Crystal; Symmetry; Functional; Remark; κ_min [W/(m·K)]
Ca₂Au₂Bi₃; C2/m; ML-r2SCAN+rVV10; probably metallic, and in good metals electrons carry most of the heat; 0.36
MgLaS₂; R3̄m; ML-r2SCAN+rVV10; probably metallic, and in good metals electrons carry most of the heat; 0.82
Ta₃SiB; Cmcm; ML-r2SCAN; probably metallic, and in good metals electrons carry most of the heat; 1.1
TiMnCd2Pd2; P-3m1; ML-r2SCAN; probably metallic, and in good metals electrons carry most of the heat; 0.70
Y5ZrRh4; P-1; ML-r2SCAN; probably metallic, and in good metals electrons carry most of the heat; 0.60
Sc₂PtSe; Cmcm; ML-r2SCAN; probably metallic, and in good metals electrons carry most of the heat; 0.70
Sr5InCu3Ni5; P-6; ML-r2SCAN; probably metallic, and in good metals electrons carry most of the heat; 0.55
Sc₂Cr₂C₃; C2/m; ML-r2SCAN; probably metallic, and in good metals electrons carry most of the heat; 1.9
Bi4Te3Se3; R3m; ML-r2SCAN; -; 0.32
BaAuSn₂; Cmcm; ML-r2SCAN; probably metallic, and in good metals electrons carry most of the heat; 0.39
NbMoRh₂; P4/mmm; ML-r2SCAN; probably metallic, and in good metals electrons carry most of the heat; 1.2
SrGaF6; Fm-3m; ML-r2SCAN; probably metallic, and in good metals electrons carry most of the heat; 0.68
Mo₃GaP; P4̄m2; ML-r2SCAN; probably metallic, and in good metals electrons carry most of the heat; 1.3
CaC₂S₄; Cc; ML-r2SCAN; -; 0.59
Zn₂RuIn₃; R3̄m; ML-r2SCAN; probably metallic, and in good metals electrons carry most of the heat; 0.67
Sr₂Ir₃O₈; R3̄m; ML-r2SCAN; probably metallic, and in good metals electrons carry most of the heat; 0.9
Mg₃Pt₃Ga₂; C2/m; ML-r2SCAN; probably metallic, and in good metals electrons carry most of the heat; 0.66
HfNF; R-3m; ML-r2SCAN+rVV10; -; 1.1
SrPdPtAu3; P-6m2; ML-r2SCAN; probably metallic, and in good metals electrons carry most of the heat; 0.55
BaMn₈Cu₃Ag₆O₂₈; Cm; ML-r2SCAN+U; -; 1.3
Zr2Re7N14; C2221; ML-r2SCAN; probably metallic, and in good metals electrons carry most of the heat; 1.5
Li₃Cu₂Zn₄; P3̄m1; ML-r2SCAN; probably metallic, and in good metals electrons carry most of the heat; 1.0
CuInUS₃; Cmcm; ML-r2SCAN; -; 0.45
YFe2O2; I4/mmm; ML-r2SCAN; probably metallic, and in good metals electrons carry most of the heat; 1.2